Calculated results with some random noise added

{"compound": "Y3Al5O12", "system": "Hf_int(+4), garnet", "method": "approximate r2SCAN", "remark": "r2SCAN's barrier changed by -0.31 eV from the smaller supercell to the larger, so it may not be converged in the cell's size; In r2SCAN a form with the displaced host atom further from the guest, or the host further rearranged, lies up to 0.2 eV below the lowest compact form", "diffusion barrier (in all three dimensions) [eV]": 2.13}
{"compound": "monoclinic ZrO2", "system": "complex of Ca substituting for Zr and Sr substituting for Zr", "method": "approximate HSE06", "binding energy of the -4 complex [eV]": -0.74}
{"compound": "HfZrO4", "space_group": "Pc", "system": "one W atom in place of a host Hf atom with the Zr monovacancy as its nearest neighbour, an ordered alloy", "method": "approximate HSE06", "remark": "a level of W_Hf–v_Zr may be missing", "depth of the -3/-4 level below the CBM [eV]": 0.97}
{"compound": "α-quartz SiO2", "space_group": "P3221", "system": "single H interstitial in the first coordination shell of an empty O lattice site", "method": "approximate HSE06", "energy gain upon v_O(0) + H_i(-1) → v_O–H_i(-1) [eV]": 0.47}
{"compound": "theta-Al2O3", "system": "hafnium replacing an aluminum atom paired with a hydrogen atom at an interstitial site", "method": "approximate HSE06", "binding energy (positive if they attract) (Hf_Al(+1) + H_i(+1) → Hf_Al–H_i(+2)) [eV]": -0.69}
{"compound": "silicon", "system": "nearest-neighbour configuration of interstitial C and the B-on-Si substitution", "method": "approximate HSE06", "complex binding energy, B_Si(-1) + C_i(+1) → B_Si–C_i(0) [eV]": 1.92}
{"compound": "wurtzite GaN", "system": "Fe at a Ga site beside C in place of one N atom", "method": "approximate HSE06", "transition level above valence band (0/-1) [eV]": 2.01}
{"compound": "zinc-blende BAs", "system": "Be on B's site next to a vacancy of As", "method": "approximate HSE06", "remark": "Be_B–v_As can rearrange into a lower defect; v_As(0) can rearrange into a lower defect", "binding energy in the neutral charge state [eV]": 2.25}
{"compound": "crystalline InGaZnO4, with Ga and Zn ordered in rows", "system": "H interstitial beside substitutional Zn on the Ga sublattice", "method": "approximate HSE06", "binding energy (positive if they attract) (Zn_Ga(-1) + H_i(+1) → Zn_Ga–H_i(0)) [eV]": 1.1}
{"compound": "diamond-cubic Ge", "system": "nearest-neighbor pair of arsenic substituting for germanium and substitutional arsenic on the germanium sublattice", "method": "approximate HSE06", "transition level below conduction band (+2/+1) [eV]": 0.74}
{"compound": "monoclinic HfO2", "system": "interstitially diffusing Sn, q = 0", "method": "approximate HSE06", "long-range migration barrier (along [1 0 1]) [eV]": 1.9}